Learned estimates of DFT results (not first-principles results).

When scandium monoselenide (100) on zinc antimonate (100) is calculated with ML-r2SCAN+rVV10 with HSE06 band edges (remark: this method failed a lab check), the electron injection barrier is -0.53 eV.
We ran ML-r2SCAN+rVV10 with HSE06 band edges on titanium diselenide (0001) on potassium triselenide (010) (remark: this method failed a lab check) and found that its electron injection barrier is 1.02 eV.
We ran ML-r2SCAN+rVV10 with HSE06 band edges on monoclinic molybdenum dioxide (010) on zinc telluride (100) (remark: this method failed a lab check) and found that its electron injection barrier is 1.89 eV.
We ran ML-r2SCAN+rVV10 with HSE06 band edges on Bi4Se3(0001) on gallium selenide (0001) (P63/mmc) (remark: this method failed a lab check) and found that its electron injection barrier is 0.74 eV.
We ran ML-r2SCAN+rVV10 with HSE06 band edges on Hf5Al3N(10-10) on magnesium germanium arsenide (001) (remark: this method failed a lab check) and found that its electron injection barrier is 0.83 eV.
We ran ML-r2SCAN+rVV10 with HSE06 band edges on dinickel silicide (100) on calcium sulfide (100) (remark: this method failed a lab check) and found that its electron injection barrier is 1.15 eV.
We ran ML-r2SCAN+rVV10 with HSE06 band edges on Fm-3m Al(100) on F-43m LuNiSb(110) (remark: this method failed a lab check) and found that its electron injection barrier is 0.14 eV.
We ran ML-r2SCAN+rVV10 with HSE06 band edges on Co2MnSi(110) on barium sulfide (100) (remark: this method failed a lab check) and found that its electron injection barrier is 0.49 eV.
When chromium(100) on copper indium oxide (01-12) is calculated with ML-r2SCAN+rVV10 with HSE06 band edges (remark: this method failed a lab check), the electron injection barrier is 0.22 eV.
We ran ML-r2SCAN+rVV10 with HSE06 band edges on palladium diarsenide (100) on magnesium tantalate (100) (remark: this method failed a lab check) and found that its electron injection barrier is 0.77 eV.
When Yb3Si5(10-10) on zirconium oxysulfide (100) is calculated with ML-r2SCAN+rVV10 with HSE06 band edges (remark: this method failed a lab check), the electron injection barrier is 0.83 eV.
When ZrIr3(100) on HfGeTe4(010) is calculated with ML-r2SCAN+rVV10 with HSE06 band edges (remark: this method failed a lab check), the electron injection barrier is 0.31 eV.
When lanthanum monotelluride (100) on SrSi6N8(010) is calculated with ML-r2SCAN+rVV10 with HSE06 band edges (remark: this method failed a lab check), the electron injection barrier is 2.04 eV.
We ran ML-r2SCAN+rVV10 with HSE06 band edges on iron carbide (110) on NaMgAs(001) (remark: this method failed a lab check) and found that its electron injection barrier is 0.50 eV.
We ran ML-r2SCAN+rVV10 with HSE06 band edges on iridium oxide (110) on tungsten disulfide (0001) (remark: this method failed a lab check) and found that its electron injection barrier is 1.33 eV.
We ran ML-r2SCAN+rVV10 with HSE06 band edges on dicobalt silicide (100) on bismuth oxyselenide (103) (remark: this method failed a lab check) and found that its electron injection barrier is -0.33 eV.